According to ML-r2SCAN meta-GGA, one silver and one palladium atom with their lattice sites swapped in Pd4Ag3Hg intermetallic (space group No. 38) (charge: 0) has an energy to exchange two nearby atoms of -0.06 eV.
According to ML-r²SCAN+rVV10, Cu(111) (Fm-3m)/ZnAl2O4(110) (Fd-3m) (remark: this method failed a lab check) has a work of separation of 1.17 J/m².
At the ML-r2SCAN meta-GGA level, the Mo3Nb–a-Al2O3 interface (remark: a learned potential made the glass; this method failed a lab check) shows an effective work function of 3.95 eV.
At the ML-r²SCAN+rVV10 level, Ca2Sc4Sn2GeSe13 (space group P-1) shows a hole mass of 1.56 m_e.
According to ML-r²SCAN+rVV10 with HSE06 band edges, the HoAs(100) (Fm-3m)/MgSc2S4(100) (Fd-3m) contact (remark: this method failed a lab check; 4f levels left out) has an electron barrier of 0.35 eV.
At the ML-HSE06 with spin–orbit coupling level, Hg0.6875Zn0.3125S0.0625Te0.9375/Hg0.5Zn0.25Mg0.25Te on MgS0.1875Te0.8125(001) (remark: this method failed a lab check) shows an electron barrier from the first layer into the second of 0.47 eV.
According to ML-r²SCAN+rVV10 with HSE06 band edges, 1L arsenene on a NiAl(110) electrode (remark: this method failed a lab check) has an electron barrier of 0.66 eV.
According to ML-r²SCAN+rVV10, bilayer InOI (remark: this method failed a lab check) has a work of separation of 0.227 J/m².
At the ML-r²SCAN with hybrid band edges level, the a-Be0.8Er0.2O1.1/GaAs interface (remark: a learned potential made the glass; this method failed a lab check; 4f levels left out) shows an electron barrier of 2.85 eV.
At the ML-r²SCAN and HSE06 level, Y2Zr3Ge4O17 (space group No. 1) shows an electronic permittivity of 3.68.
At the ML-r²SCAN+rVV10 level, Zn(0001) on MoB2(01−12) (rhombohedral MoB2 structure) (remark: this method failed a lab check) shows a work of separation of 2.52 J/m².
At the ML-r²SCAN+rVV10 level, C4H10Cl2NOP (space group No. 14) shows a mean electron mass of 4.1 m_e.
According to ML-r²SCAN+rVV10, amorphous Ni76Te24 oxide (remark: a learned potential made the glass) has a Young's modulus of 77 GPa.
At the ML-r²SCAN+rVV10 level, a-(ZrO2)0.47(SrO)0.33(SiO2)0.2 (remark: a learned potential made the glass) shows a density of 4.48 g/cm³.
At the ML-r2SCAN meta-GGA level, a-(Al2O3)0.295(SiO2)0.523(MgO)0.134(Y2O3)0.047 (remark: a learned potential made the glass) shows a predicted gap with tail states of 4.42 eV.
At the ML-HSE06 hybrid DFT level, Sb at the Se position in CuP2Se (space group No. 61) (remark: further charges may be stable) shows a transition level above valence band (0/-1) of 0.60 eV.